Machine-learning estimates (not calculations):

At the ML-DFT (r2SCAN) level, monoclinic CaH2As4O12 (space group P2_1/c, No. 14) shows a hole mass of 14 m_e.

According to ML-r²SCAN+rVV10, taeniolite (Mg2LiKSi4O10F2) has a hole mass of 6 m_e.

At the ML-r²SCAN+rVV10 level, orthorhombic C6H8N2NiO4S (space group Cmcm, No. 63) shows a hole mass of 4 m_e.

At the ML-r²SCAN+rVV10 level, triclinic CsBr2Cl5 (space group P-1, No. 2) shows a hole mass of 3.0 m_e.

According to ML-HSE06 with spin-orbit coupling where it matters, averaged at 300 K, rhombohedral GeSe (germanium selenide) (space group R3m, No. 160) has a mean hole mass in HSE06 of 0.24 mₑ.

At the ML-r²SCAN+U level, Ni(TaO)2(BiO4)2·4H2O (space group I4/m) shows a hole mass of 3.2 m_e.

According to ML-r²SCAN+rVV10, monoclinic Zn5Te3Se2 (space group P2_1, No. 4) has a hole mass of 0.6 m_e.

At the ML-DFT (r2SCAN) level, zircon-type TmAsO4 shows a hole mass of 3 m_e.

At the ML-DFT (r2SCAN) level, monoclinic VAl2S4 (space group C2/m, No. 12) shows a hole mass of 2.9 m_e.

At the ML-r²SCAN+rVV10 level, (MoF2)(Sn2O4) (space group P-1) shows a hole mass of 1.4 m_e.

At the ML-DFT (r2SCAN) level, monoclinic Pd2Ag3LiO6 (space group C2/m, No. 12) shows a hole mass of 2.1 m_e.

According to ML-DFT (r2SCAN), orthorhombic BeCa2As2 (space group Cmc2_1, No. 36) has a hole mass of 0.5 m_e.

At the ML-DFT (r2SCAN) level, monoclinic TaSn3Nd3PbO14 (space group C2/c, No. 15) shows a hole mass of 2.7 m_e.

According to ML-DFT (r2SCAN), trigonal KInB2F8 (space group P-3, No. 147) has a hole mass of 6 m_e.

At the ML-DFT (r2SCAN) level, tetragonal Li3Ge2Bi3Te4Se3O3 (space group I-4m2, No. 119) shows a hole mass of 0.4 m_e.

At the ML-r²SCAN+rVV10 level, rhombohedral AgAlCa2B3Se7 (space group R32, No. 155) shows a hole mass of 2.5 m_e.

According to ML-DFT (r2SCAN), orthorhombic Zn2SrBaS4 (space group Pmc2_1, No. 26) has a hole mass of 1.1 m_e.

At the ML-r²SCAN+rVV10 level, tetragonal InCs4SbCl12 (space group P4/mmm, No. 123) shows a hole mass of 2.6 m_e.

According to ML-r²SCAN+U, monoclinic LiCeP4O12 (lithium cerium tetraphosphate) (space group C2/c, No. 15) has a hole mass of 48 m_e.

At the ML-r²SCAN+rVV10 level, rhombohedral ScY2GdSe6 (space group R3, No. 146) shows a hole mass of 0.7 m_e.

According to ML-r²SCAN+U, Mg2Mn3O8 (space group Pmn21) has a hole mass of 8 m_e.

At the ML-r²SCAN+rVV10 level, tetragonal Se25H20Br4O8S4V (space group I-4, No. 82) shows a hole mass of 16 m_e.

At the ML-r²SCAN+rVV10 level, orthorhombic In2ZnEr2Y2S10 (space group Ama2, No. 40) shows a hole mass of 1.3 m_e.

According to ML-DFT (r2SCAN), tetragonal AlGdMgO4 (space group I4mm, No. 107) has a hole mass of 1.5 m_e.